Approximate values: calculated results with some random noise added.

Note that the approximate DFT (r2SCAN) partition energy (inside Si0.5Ge0.5 less inside Ge) for interstitial copper at the interface of Si0.5Ge0.5 grown on (001)-oriented germanium (at a coverage of 1.55 × 10¹⁴ atoms cm⁻²) (remark: another sort of site lies lower; the alloy is an ordered stand-in) is about -0.5 eV.
The partition energy (inside Si0.5Ge0.5 less inside Si) for arsenic occupying Ge or Si lattice sites at the interface of Si0.5Ge0.5 on (110)-oriented silicon (at a coverage of 1.19 × 10¹⁴ atoms cm⁻²) (remark: the alloy is an ordered stand-in), according to approximate hybrid DFT (HSE06), is about 0.13 eV.
Our approximate DFT (r2SCAN) estimate of the partition energy (inside In0.5Al0.5As less inside InP) for Sb in place of As or P at the interface of In0.5Al0.5As on InP(001) (1.43×10¹⁴ per cm²) is about 0.06 eV.
In approximate hybrid DFT (HSE06), the partition energy (inside Si less inside Si0.75Ge0.25) associated with indium occupying germanium or silicon sites at the interface of silicon grown on (001)-oriented Si0.75Ge0.25 (at a coverage of 1.66 × 10¹⁴ atoms cm⁻²) (remark: the alloy is an ordered stand-in) is about 0.17 eV.
Note that the approximate hybrid DFT (HSE06) partition energy (inside In0.5Al0.5As less inside InP) for antimony sitting on arsenic or phosphorus sites where the In0.5Al0.5As layer meets the underlying InP(001) (at a coverage of 1.43 × 10¹⁴ atoms cm⁻²) is about -0.11 eV.
For Bi_Ge or Bi_Si at the Ge/Si0.25Ge0.75(001) heterointerface (at a coverage of 1.59 × 10¹⁴ atoms cm⁻²) (remark: the alloy is an ordered stand-in), the partition energy (inside Ge less inside Si0.25Ge0.75) expected from approximate hybrid DFT (HSE06) is about 0.0 eV.
We report the approximate DFT (r2SCAN) partition energy (inside Si0.5Ge0.5 less inside Si) for lead occupying Ge or Si lattice sites at the interface of Si0.5Ge0.5 on (111)-oriented silicon (at a coverage of 1.95 × 10¹⁴ atoms cm⁻²) (remark: the alloy is an ordered stand-in) as 0.05 eV.
Note on manganese sitting on aluminum or gallium sites where the Al0.25Ga0.75N layer meets the underlying GaN(0001) (at a coverage of 2.85 × 10¹⁴ atoms cm⁻²): partition energy (inside Al0.25Ga0.75N less inside GaN) with approximate DFT (r2SCAN) is about 0.0 eV.
We report the approximate DFT (r2SCAN) partition energy (inside Si0.75Ge0.25 less inside Si) for N in place of Ge or Si at the interface of Si0.75Ge0.25 on Si(001) (1.69×10¹⁴ per cm²) (remark: another sort of site lies lower; the alloy is an ordered stand-in; a nearly equal site gives another shift) as -0.22 eV.
Question: For F as an interstitial at the interface of Si0.75Ge0.25 on Si(110) (1.19×10¹⁴ per cm²) (remark: the alloy is an ordered stand-in), what is the partition energy (inside Si0.75Ge0.25 less inside Si) in approximate DFT (r2SCAN)? Answer: -0.1 eV.
With the approximate hybrid DFT (HSE06) functional, the partition energy (inside Si0.5Ge0.5 less inside Si) for thallium occupying Ge or Si lattice sites at the interface of Si0.5Ge0.5 on (001)-oriented silicon (at a coverage of 1.69 × 10¹⁴ atoms cm⁻²) (remark: the alloy is an ordered stand-in) works out to about -0.40 eV.
Entry for Te in place of As at the interface of AlAs on GaAs(001) (1.56×10¹⁴ per cm²): approximate hybrid DFT (HSE06) partition energy (inside AlAs less inside GaAs) = about -0.18 eV.
For the partition energy (inside Ge less inside Si) of interstitial O at the Ge/Si(110) interface (at a coverage of 1.59 × 10¹⁴ atoms cm⁻²), approximate DFT (r2SCAN) yields about 1.71 eV.
As for C substituting for As at the In0.25Ga0.75As/GaAs(001) heterointerface (at a coverage of 1.56 × 10¹⁴ atoms cm⁻²), the partition energy (inside In0.25Ga0.75As less inside GaAs) with approximate hybrid DFT (HSE06) comes out at about -0.26 eV.
[approximate DFT (r2SCAN)] The partition energy (inside Al0.25Ga0.75N less inside GaN) for O substituting for N at the Al0.25Ga0.75N/GaN(0001) heterointerface (at a coverage of 2.85 × 10¹⁴ atoms cm⁻²) is about 0.05 eV.
The approximate DFT (r2SCAN) functional places the partition energy (inside In0.5Ga0.5P less inside GaAs) for bismuth sitting on arsenic or phosphorus sites where the In0.5Ga0.5P layer meets the underlying GaAs(001) (at a coverage of 1.56 × 10¹⁴ atoms cm⁻²) at 0.24 eV.
Note that the approximate hybrid DFT (HSE06) partition energy (inside In0.5Al0.5As less inside In0.5Ga0.5As) for O substituting for As at the In0.5Al0.5As/In0.5Ga0.5As(001) heterointerface (at a coverage of 1.44 × 10¹⁴ atoms cm⁻²) is about -0.93 eV.
Approximate hybrid DFT (HSE06) predicts the partition energy (inside Al0.5Ga0.5As less inside GaAs) for magnesium sitting on aluminum or gallium sites where the Al0.5Ga0.5As layer meets the underlying GaAs(001) (at a coverage of 1.56 × 10¹⁴ atoms cm⁻²) to be about 0.1 eV.
